A machine-learned model estimated all of the following values to approximate the stated functional; they are not calculations or measurements. Some random noise has been added.

The predicted association energy (energy released on pairing, with all species neutral) for the 1NN complex of S substituting for Si with an interstitial Li atom in SiGe, ordered as zinc blende (the real alloy is random), using estimated HSE06, is 0.5 eV.
Using estimated HSE06, we find that the incremental interstitial binding energy for the ZnV complex in Si (Fd-3m) with the H_i defect attached (remark: all defects neutral) is 2.4 eV.
The interstitial detachment energy (cost of moving the added interstitial far from the cluster, all species neutral) for one Mo atom in an interstitial position trapped by the Al2V complex in germanium, according to estimated HSE06, is about 2.0 eV.
[estimated HSE06] The pair binding energy (neutral charge states, negative if unbound) for germanium with the Ta_i defect sitting right next to an extra Mo atom between lattice sites is 1.32 eV.
Estimated HSE06 attachment energy (one extra neutral interstitial joining a neutral cluster, positive if bound) for a vacancy decorated with two N on adjacent substitutional sites in silicon with the Mo_i defect attached: about 1.6 eV.
Turning to Ge (Fd-3m) containing an interstitial Au atom attached to the Zn2V cluster, the estimated HSE06 trapping energy (energy released when the neutral cluster binds one more neutral interstitial) amounts to 4.1 eV.
According to estimated HSE06, the total association energy (energy released when the vacancy and all dopants come together, all species neutral) for a vacancy with four B on neighbouring lattice sites in Si (Fd-3m) equals 2.35 eV.
Method: estimated HSE06; property: defect-defect binding energy; structure: a single Ta interstitial with Fe at a site normally held by Si as its nearest neighbour in SiGe, ordered as zinc blende (the real alloy is random) (remark: all defects neutral); value: 2.44 eV.
